SrSeO3 (space group P21/m), N on O's site, in the growth that favours it most / ML-r2SCAN with HSE06 band edges (remark: further charges may be stable) / formation energy (E_F = E_g/2) 3.3 eV
AlAs₀.₄₃₇₅Sb₀.₅₆₂₅–In₀.₅Ga₀.₅As₀.₄₃₇₅Sb₀.₅₆₂₅ heterointerface, strained to InAs (110) / ML-HSE06 + SOC (remark: this method failed a lab check) / band offset VBM(AlAs₀.₄₃₇₅Sb₀.₅₆₂₅) − VBM(In₀.₅Ga₀.₅As₀.₄₃₇₅Sb₀.₅₆₂₅) -0.4 eV
K₀.₅Ag₀.₅TaO₃–K₀.₅Na₀.₅TaO₃ heterointerface, strained to SrHfO₃ (001) / an ML model of a dielectric-dependent hybrid + SOC (remark: this method failed a lab check) / band offset VBM(K₀.₅Ag₀.₅TaO₃) − VBM(K₀.₅Na₀.₅TaO₃) 0.2 eV
Na(110) on a fluorite-structured SrF₂(110) substrate / ML-r2SCAN+rVV10 (remark: this method failed a lab check) / W_sep 0.4 J/m^2
film of PtGe(001) on Ti₃SiC₂(0001) / ML-r2SCAN+rVV10 (remark: this method failed a lab check) / W_sep 3.9 J/m^2
ω-hafnium, Al at infinite dilution / ML-DFT-r2SCAN / heat of solution ΔH_sol from the pure element -0.5 eV
NiMgHfB₆ (space group P-6m2) / ML-DFT-r2SCAN / ρ(300 K) 23 μΩ·cm
BaSrNbCrO₆ (space group Fm-3m), temperature: 300 K / ML-r2SCAN+U / isotopically pure lattice thermal conductivity 7 W/mK
P₃O₄I (space group P2/c) / ML-DFT-r2SCAN / high-frequency dielectric constant ε_∞ 3.4
Sr₁₃H₉BrF₅N (space group Pc) / ML-DFT-HSE06 / predicted band gap 0.0 eV
RbPaCl₆ (space group Pmc2₁) / ML-r2SCAN+rVV10 / E_form -2.2 eV atom⁻¹
β-Al₀.₇₅Ga₁.₂₅O₃–β-AlGaO₃ heterointerface, strained to β-AlIn₀.₅Ga₀.₅O₃ (010) / an ML model of a dielectric-dependent hybrid + SOC (remark: this method failed a lab check) / band offset CBM(β-AlGaO₃) − CBM(β-Al₀.₇₅Ga₁.₂₅O₃) 0.3 eV
Ag(110)/ML SnS₂ junction / ML-r2SCAN+rVV10 with HSE06 band edges (remark: this method failed a lab check) / barrier height Φ_Bn 0.1 eV
YIn₃N₄ (space group Cmmm) / ML-DFT-PBEsol / shear modulus 96 GPa
melt-quenched amorphous Ta₀.₇₅W₀.₂₅O₂.₆₂₅ / ML-DFT-r2SCAN (remark: a learned potential made the glass) / total dielectric constant (electronic + ionic) 17
SnP₂S₆ (space group R3), point defect Sb_S, growth conditions giving the lowest defect formation energy / ML-r2SCAN+rVV10 with HSE06 band edges (remark: further charges may be stable) / formation energy (E_F = E_g/2) 1.7 eV
Ba2ZnSi3 (space group Fmmm) / ML-DFT-r2SCAN / ρ(300 K) 69 μΩ·cm
Fr₂ZnS₂ (space group Cmcm) / ML-r2SCAN+rVV10 / electron band mass 0.3 m_0
Zn₂AsN₃ (space group Cmc2₁) / ML-r2SCAN+rVV10 / predicted band gap 2.0 eV
Ba₃Gd₂O₆ (space group I4/mmm), point defect Hᵢ / an ML model of the study of a defect (r2SCAN, against HSE06's band edges) (remark: further charges may be stable) / ΔE_f of the defect at midgap under optimal growth conditions for its formation 0.4 eV
Ba₈As₅S (space group Cm), point defect V_S[0], under sulfur-rich conditions / ML-r2SCAN+rVV10 / defect formation energy 4.8 eV
La₂O₂(CN₂) (lanthanum dioxymonocyanamide) (space group P-3m1) / ML-DD-r2SCANH with spin-orbit coupling / predicted band gap 6.0 eV
MgNiIrWO₆ (space group Pmma), interchange of one Ir atom and one Ni atom, charge: 0 / ML-DFT-r2SCAN / E_f (close antisite pair) 1.2 eV
melt-quenched amorphous Ga₂₁S₉Se₇₀ / ML-DFT-r2SCAN (remark: a learned potential made the glass) / total dielectric constant (electronic + ionic) 11
Pd₂Au₅Al (space group Pbam) / ML-DFT-r2SCAN / bulk modulus B_0 161 GPa
Ni₁₃IrO₁₄ (space group R-3) / ML-DFT-PBEsol / shear modulus 85 GPa
Mg₁₅MnCoO₁₇ (space group P-1) / ML-r2SCAN+U / hole eff. mass 12 m_0
Hf5Ir (space group Cmmm), (100) surface / ML-DFT-r2SCAN / work function 4.1 eV
I41/amd Sn(100) on F-43m GaP(110) / ML-r2SCAN+rVV10 with HSE06 band edges (remark: this method failed a lab check) / barrier height Φ_Bn 1.4 eV
Y₄N₂S₃ (space group Pnnm), (010) facet, from the bulk band edges / ML-DFT-HSE06 / ionisation energy 5.5 eV
F-43m VFeSb(110) on F-43m ZnS(110), fit 2 / ML-r2SCAN+rVV10 with HSE06 band edges / band offset VBM(VFeSb) − VBM(ZnS) 1.7 eV
BaMn₂SnO₆ (space group P-1), temperature: 300 K / ML-r2SCAN+U / isotopically pure lattice thermal conductivity 5 W/mK